## tetragonal In (I4/mmm, no. 139), dilute Sr dopant
ML-r2SCAN meta-GGA results
heat of solution from its element: -1.43 eV